# Learned estimates of DFT results for materials that may not exist

formula  space group  case  method  surface energy [J/m2]
Ga₃MgSc₄  Pmmm  (100)-oriented surface  ML-DFT (r2SCAN)  1.32